ML-r²SCAN gives V3AlC (space group Cmcm, #63) a resistivity times mean free path along worst axis of 34 ×10⁻¹⁶ Ω m².

ML-r²SCAN predicts that CaY3Mg12Al2 (space group C2/m, #12) has a resistivity times mean free path along worst axis of 28 ×10⁻¹⁶ Ω m².